Estimates, from a fitted model

Columns: ML-estimated band gap [eV]; ML-estimated volume per atom [Å³]; ML-estimated rigidity modulus [GPa]; ML-estimated thermal conductivity κ [W/(cm K)]; ML-estimated Debye temperature [kelvin]
Ce1 Cl4 I2 Li2 3.0 28 9.5 0.0078 174
AgTbS$_{2}$ 2.2 22 25.2 0.0098 235
SrSm$_{0.95}$Sb$_{0.05}$CuTe$_{3}$ 1.2 30 19.5 0.0094 183
In1.85Ga0.15HgTe4 1.0 34 15.1 0.0088 156
CdO0.99S0.01 2.4 13.0 49.5 0.069 346
BaAl4SiH10 2.7 12.1 23.4 0.0272 411
Hg$_{3}$SbS$_{2}$I$_{5}$ 2.1 34 7.8 0.00306 107
Mn$_{2}$P$_{3}$O 0.71 14.1 68 0.054 481
Ba$_{3}$GaO$_{7}$Ru 1.5 15.1 47.4 0.0145 342
Li$_{0.71}$Zn$_{0.2}$Ge$_{1.8}$Ga$_{0.29}$N$_{3}$ 3.5 11.5 88 0.130 610
BeMg$_{0.92}$Sn$_{0.08}$Se$_{2}$ (Pna2$_{1}$) 3.5 21 26.9 0.0395 321
Yb$_{2}$Ca$_{3}$Ru$_{2}$TeO$_{12}$ 1.5 12.7 55 0.0239 405
Cs$_{2}$SnBr$_{4.05}$Cl$_{1.95}$ 3.3 34 5.7 0.0053 118
MgS$_{0.9}$Se$_{0.1}$O$_{4}$ 7.6 11.4 48.9 0.0399 580
AgYS$_{2}$ 2.6 23 22.5 0.0117 244
Cs$_{2}$NaFeBr$_{6}$ (Fm$\bar{3}$m) 1.8 32 8.5 0.0075 145
F$_{6}$GeZn 7.7 12.1 31.5 0.0456 370
LiCr$_{0.28}$Mn$_{1.72}$O$_{4}$ 1.3 10.1 48.9 0.0300 507
KTiSe2 0.8 24 26.6 0.0135 250
Ca$_{5}$B$_{3}$S$_{9}$Br 3.5 22 19.9 0.0156 316
AgIn2Se2.7S0.3I 1.7 30 11.8 0.0054 151
Rb$_{3}$O 1.8 49 2.49 0.123 99.2
K$_{3}$Sb$_{2}$Ag$_{3}$Se$_{8}$ 1.7 29 9.5 0.00441 155
Ga$_{0.44}$In$_{0.56}$As$_{0.76}$Sb$_{0.24}$ (F$\bar{4}$3m) 0.49 27 31.9 0.053 260
Cs$_{2}$AgBi$_{0.57}$Sb$_{0.43}$Br$_{6}$ (Fm$\bar{3}$m) 2.1 36 8.9 0.00336 138
MoTe$_{0.76}$Se$_{1.24}$ 1.3 22 31.7 0.159 232
Na$_{2}$ZnSn$_{3}$S$_{8}$ 2.4 24 14.8 0.0113 228
Cd0.86Zn0.14O 2.6 12.7 48.3 0.0410 348
Cs$_{2}$TeS$_{3}$ 2.4 36 6.9 0.0059 132
As0.61P0.39 (Cmce) 0.13 21 21.3 0.130 230
Bi2Se1.3O1.7 (Pnma) 0.8 20 28.0 0.0096 197
MgZrS$_{3}$ 2.5 21 35.0 0.0225 352